Estimated by a model fitted to DFT

Formula	Functional	Remark	Result
TaSe₃(001) on AuSn₄(110)	estimated r²SCAN+rVV10	-	ideal work of separation (W_sep) 0.55 J m-2
Sc(0001)/α-cristobalite-structured SiO₂(101) interface	estimated r²SCAN+rVV10	this method failed a lab check: a work of adhesion's change between two substrates	separation work 1.57 J m-2
SrHg(100) on LaSeF(10-10)	estimated r²SCAN+rVV10	this method failed a lab check: work of separation	ideal work of separation (W_sep) 0.72 J m-2
Rh(001)/MgTiO₃(0001) interface	estimated r²SCAN+rVV10	this method failed a lab check: a work of adhesion's change between two substrates	separation work 1.27 J m-2
MgAu(100) on LiC(011)	estimated r²SCAN+rVV10	this method failed a lab check: work of separation	ideal work of separation (W_sep) 1.08 J m-2
rock-salt NbN(100) on VTc(110)	estimated r²SCAN+rVV10	-	ideal work of separation (W_sep) 3.57 J m-2
NdAlO₃(10-14) on Lu₂WO₆(001)	estimated r²SCAN+rVV10	-	ideal work of separation (W_sep) 2.64 J m-2
YbIn(110) on HgIn(11-20)	estimated r²SCAN+rVV10	-	ideal work of separation (W_sep) 1.66 J m-2
BaZnF₄(010) on PbBi₂S₄(001)	estimated r²SCAN+rVV10	-	ideal work of separation (W_sep) 0.31 J m-2
WTe₂(001) on PbTe(100)	estimated r²SCAN+rVV10	this method failed a lab check: work of separation	ideal work of separation (W_sep) 0.29 J m-2
Ru(0001) on IrO2(100) (rutile structure)	estimated r²SCAN+rVV10	this method has passed no lab check, and failed one on pairs that react	separation work 3.38 J m-2
P63/mmc Ti2GaN(0001) on P63/mmc Nb2GaC(0001)	estimated r²SCAN+rVV10	-	ideal work of separation (W_sep) 5.41 J m-2
Fd-3m TiW(100) [bcc (100)] on Fm-3m Cu(111)	estimated r²SCAN+rVV10	-	ideal work of separation (W_sep) 3.39 J m-2
LaMg(100) on PrMg₂(110)	estimated r²SCAN+rVV10	-	ideal work of separation (W_sep) 1.59 J m-2
IrGe(011) on Pd(111)	estimated r²SCAN+rVV10	-	ideal work of separation (W_sep) 3.29 J m-2
Co₂MnSi(110) on Rh(100)	estimated r²SCAN+rVV10	-	ideal work of separation (W_sep) 4.81 J m-2
Ag₃Sn(100) on TiN(100)	estimated r²SCAN+rVV10	-	ideal work of separation (W_sep) 1.17 J m-2
Al₃Sc(111)/Mo-ended Mo₃Si(001) interface	estimated r²SCAN+rVV10	this method has passed no lab check, and failed one on pairs that react	separation work 3.1 J m-2
CuRhO₂(01-12) on SnO₂(100)	estimated r²SCAN+rVV10	-	ideal work of separation (W_sep) 1.18 J m-2
I-42d CuAlS2(101) on I-42d AgInSe2(110)	estimated r²SCAN+rVV10	-	ideal work of separation (W_sep) 0.76 J m-2
Ti₂AlC(0001) on Be(10-11)	estimated r²SCAN+rVV10	-	ideal work of separation (W_sep) 4.18 J m-2
Pa-3 PdAs2(111) on F-43m InP(111)A	estimated r²SCAN+rVV10	this method failed a lab check: work of separation	ideal work of separation (W_sep) 1.75 J m-2
P63/mmc Ti2AlC(0001) on Pnma TiB(001)	estimated r²SCAN+rVV10	-	ideal work of separation (W_sep) 4.37 J m-2
Hf₃Ge(110) on CdF₂(110)	estimated r²SCAN+rVV10	this method failed a lab check: work of separation	ideal work of separation (W_sep) 3.7 J m-2